Surrogate-model predictions for known or invented materials

Calculations on Y8Si3SeO4 [R-3m, rhombohedral] with ML-r2SCAN yield a permittivity at 633 nm (ε1) of 5.0.
With ML-r2SCAN+rVV10, we obtain for HgBiAs [C2] a colour CIELAB (L*) of 82.4.
With ML-r2SCAN, we obtain for intermetallic SmZn2Al2 [I4/mmm, tetragonal] a unscreened plasma energy of free electrons of 4.92 eV.
Calculations on CsPbSiO3F [P21/m, monoclinic] with ML-r2SCAN shifted to the HSE06 gap+SOC yield an onset of direct absorption at 1 per μm of 4.60 eV.
Calculations on SnGeSe4 [R3] with ML-r2SCAN+rVV10 shifted to the HSE06 gap yield a refractive index at 589 nm of 3.07.
With ML-r2SCAN, we obtain for Ba2CoRuAs2 [Ibam] a resistivity times mean free path along worst axis of 66 ×10⁻¹⁶ Ω m².
Calculations on PbRh3Cu2Ce2La3 [Pmm2, orthorhombic] with ML-r2SCAN yield a width of hyperbolic range of 0.000 eV.
With ML-r2SCAN, we obtain for the strontium ruthenium oxide Sr3RuO6 [P21/c, monoclinic] a spin polarisation of current of 100 %.
Calculations on YCa4Ge5Se9S [P-6m2, hexagonal] with ML-r2SCAN+rVV10 yield a highest plasma frequency of 2.79 eV.
Calculations on PaLiSb2S6 [R3, rhombohedral] with ML-r2SCAN+rVV10 yield an estimated least direct gap with spin-orbit coupling of 1.40 eV.
Calculations on TiSnTe2Pt8Se10 [Cm, monoclinic] with ML-r2SCAN yield a states at the Fermi level of 0.148 per eV per atom.
Calculations on C9H3F5Pd2 [P-1, triclinic] with ML-r2SCAN+rVV10 shifted to the HSE06 gap yield an onset of direct absorption at 1 per μm of 3.23 eV.
With ML-r2SCAN+U shifted to the HSE06 gap, we obtain for the rubidium cobalt oxide Rb2Co3O6 [C2, monoclinic] a refractive index at 589 nm of 2.36.
With ML-r2SCAN+rVV10, we obtain for C9H11BrO3 [P-1, triclinic] a distance to the next valence band of 0.033 eV.
With ML-r2SCAN, we obtain for Sc7Nb3B7Ir15Rh9 [Pm] a Poisson ratio of 0.293.
Calculations on AuCsI2Br2 [P21/c, monoclinic] with ML-r2SCAN+rVV10 shifted to the HSE06 gap yield a direct absorption at 589 nm of 24.7 per μm.
Calculations on the gallium tin fluoride GaSnF7 [P21, monoclinic] with ML-r2SCAN yield a highest polar longitudinal frequency of 700 cm-1.
Calculations on the indium ruthenium zinc silicide In3Ru3Zn2Si [P-62m, hexagonal] with ML-r2SCAN yield a universal anisotropy index of 0.156.
Calculations on intermetallic LaZrIn2 [Pmmm, orthorhombic] with ML-r2SCAN yield a resistivity times mean free path along worst axis of 30.9 ×10⁻¹⁶ Ω m².
Calculations on the F_S defect in cesium tin sulfide Cs6Sn2S11 [Cmc21, orthorhombic] with ML-DD-RSH-CAM (remark: further charges may be stable) yield a transition level below conduction band (+1/0) of 1.90 eV.
Calculations on the silver yttrium fluoride AgYF4 [I41md, tetragonal] with ML-r2SCAN shifted to the HSE06 gap yield an onset of direct absorption at 1 per μm of 5.17 eV.
With ML-r2SCAN, we obtain for TlSr2Cl2 [Imma] an elastic constant (C66) of 11.7 GPa.
With ML-r2SCAN, we obtain for the cadmium technetium platinum oxide CdTc3Pt3O12 [Pm-3n, cubic] a hydrostatic bulk modulus of 243 GPa.
With ML-r2SCAN+rVV10, we obtain for Rb3GdCe2Te6 [C2/m] an estimated least direct gap of 0.84 eV.